# Estimates from a network trained on simulations for possibly hypothetical materials

With ML-r2SCAN+D3, we obtain for amorphous Se-Ge-As (30 at.% Ge and 26 at.% As, balance Se) (remark: a learned potential made the glass) a predicted band gap Eg excluding band-tail states of 1.5 eV.
Calculations on amorphous S-Ge-Ga-Te (24 at.% Ge, 17 at.% Ga and 13 at.% Te, balance S) with ML-HSE06 (remark: a learned potential made the glass) yield a predicted band gap Eg excluding band-tail states of 2.2 eV.